{"compound": "NbNi6Al", "space_group": "P63/mmc", "method": "ML-DFT-r2SCAN", "lowest plasma frequency ω_p [eV]": 1.83}
{"compound": "YGaGe", "space_group": "Cmcm", "method": "ML-DFT-r2SCAN", "lowest plasma frequency ω_p [eV]": 3.85}
{"compound": "Rh2Pt5", "space_group": "C2/c", "method": "ML-DFT-r2SCAN", "lowest plasma frequency ω_p [eV]": 5.31}
{"compound": "Ca12Nb16N9O5", "space_group": "I4/m", "method": "ML-DFT-r2SCAN", "lowest plasma frequency ω_p [eV]": 1.07}
{"compound": "Mg2GaGe3Pt2", "space_group": "Cmcm", "method": "ML-DFT-r2SCAN", "lowest plasma frequency ω_p [eV]": 3.78}
{"compound": "Ca2Pt2Al", "space_group": "C2/c", "method": "ML-DFT-r2SCAN", "lowest plasma frequency ω_p [eV]": 2.10}
{"compound": "Mn6Sn2GaN", "space_group": "P4/mmm", "method": "ML-DFT-r2SCAN", "lowest plasma frequency ω_p [eV]": 2.76}
{"compound": "MnPd6Ca", "space_group": "P-6m2", "method": "ML-DFT-r2SCAN", "lowest plasma frequency ω_p [eV]": 3.20}
{"compound": "Ni6Mo5Mn", "space_group": "Immm", "method": "ML-DFT-r2SCAN", "lowest plasma frequency ω_p [eV]": 2.97}
{"compound": "LaZr3Sc6Fe3Ag5", "space_group": "P-4m2", "method": "ML-DFT-r2SCAN", "lowest plasma frequency ω_p [eV]": 1.47}
{"compound": "Lu7ZnAg8Pd7Pt", "space_group": "P-4m2", "method": "ML-DFT-r2SCAN", "lowest plasma frequency ω_p [eV]": 3.81}
{"compound": "Sr2Ca2Al2SiGe", "space_group": "Cm", "method": "ML-DFT-r2SCAN", "lowest plasma frequency ω_p [eV]": 1.03}
{"compound": "Sc2Nb4CrSi2Pd3S10", "space_group": "Cm", "method": "ML-DFT-r2SCAN", "lowest plasma frequency ω_p [eV]": 0.59}
{"compound": "Cu15Zn4Al", "space_group": "P-3", "method": "ML-DFT-r2SCAN", "lowest plasma frequency ω_p [eV]": 7.67}
{"compound": "HfTiNi4", "space_group": "C2/m", "method": "ML-DFT-r2SCAN", "lowest plasma frequency ω_p [eV]": 3.45}
{"compound": "ZrPdAu2", "space_group": "P4/mmm", "method": "ML-DFT-r2SCAN", "lowest plasma frequency ω_p [eV]": 3.83}
{"compound": "ScMg3Ni4", "space_group": "Pmma", "method": "ML-DFT-r2SCAN", "lowest plasma frequency ω_p [eV]": 3.95}
{"compound": "Ba2Al14As3Os4Pd4", "space_group": "Pm", "method": "ML-DFT-r2SCAN", "lowest plasma frequency ω_p [eV]": 1.13}
{"compound": "Ta4Mn9Sn12Te4Se5", "space_group": "R3m", "method": "ML-r2SCAN+rVV10", "lowest plasma frequency ω_p [eV]": 0.61}
{"compound": "LiIr2PdMg4", "space_group": "P-31m", "method": "ML-DFT-r2SCAN", "lowest plasma frequency ω_p [eV]": 4.45}
{"compound": "LaAuZn", "space_group": "P-62m", "method": "ML-DFT-r2SCAN", "lowest plasma frequency ω_p [eV]": 3.34}
{"compound": "SrZrSb", "space_group": "P4/nmm", "method": "ML-r2SCAN+rVV10", "lowest plasma frequency ω_p [eV]": 0.45}
{"compound": "Ni2Ru3Ir6", "space_group": "P-1", "method": "ML-DFT-r2SCAN", "lowest plasma frequency ω_p [eV]": 3.47}
{"compound": "Y2SiNi2Ge3Mo4", "space_group": "Pm", "method": "ML-DFT-r2SCAN", "lowest plasma frequency ω_p [eV]": 1.50}